Approximate values from a learned model for materials that may not exist.

amorphous ZrO2-Al2O3-Bi2O3-Ta2O5 (molar ratio 52.9:24.3:11.8:11) was studied in ML-r2SCAN+rVV10 (remark: a learned potential made the glass), where its ΔE_f equals -3.09 eV/atom.

KMgHF2 in P4/mmm, #123 was studied in ML-r2SCAN, where its conduction-band effective mass equals 0.71 m_e.